Surrogate-model predictions

crystal & functional & remark & work of separation [J/m²] \\
\hline
Pm-3m TiRu(100) on I4/mmm Bi2O2Te(101) & ML-r2SCAN+rVV10 & this method failed a lab check: work of separation & 3.01 \\
Rh2P(111)/TaNi2(110) interface & ML-r2SCAN+rVV10 & - & 3.55 \\
NbSe2(0001)/RuO2(101) interface & ML-r2SCAN+rVV10 & - & 0.45 \\
Au(110)/RuB2(100) interface & ML-r2SCAN+rVV10 & - & 2.98 \\
P63/mmc CuAlO2(10-10) on P4mm BaTiO3(100) & ML-r2SCAN+rVV10 & - & 1.03 \\
TbHg(111)/CaCd2As2(0001) interface & ML-r2SCAN+rVV10 & this method failed a lab check: work of separation & 1.64 \\
Fm-3m CsF(100) on Fd-3m CoAl2O4(100) & ML-r2SCAN+rVV10 & - & 1.03 \\
NiAl(110) on a Sr-terminated SrSnO3(010) substrate & ML-r2SCAN+rVV10 & this method failed a lab check: a work of adhesion's change between two substrates & 1.13 \\
CuAu3(110)/Ba2ZnAs2(010) interface & ML-r2SCAN+rVV10 & this method failed a lab check: work of separation & 1.62 \\
P-3m1 Ni2In3(0001) on Im-3m Nb(110) & ML-r2SCAN+rVV10 & - & 2.91 \\
Al(111)/BaSnF6(10-10) interface & ML-r2SCAN+rVV10 & this method failed a lab check: work of separation & 0.7 \\
TbTe(100)/Ir(111) interface & ML-r2SCAN+rVV10 & - & 2.77 \\
Ge(100)/ScF3(110) interface & ML-r2SCAN+rVV10 & - & 0.49 \\
Pb(001) on SrSnO3(001) (orthorhombic perovskite structure) & ML-r2SCAN+rVV10 & this method failed a lab check: a work of adhesion's change between two substrates & 0.81 \\
Ag(001) on a LiAlO2(100) substrate & ML-r2SCAN+rVV10 & this method failed a lab check: a work of adhesion's change between two substrates & 0.5 \\
PdHg(101)/RbLuS2(10-11) interface & ML-r2SCAN+rVV10 & this method failed a lab check: work of separation & 0.48 \\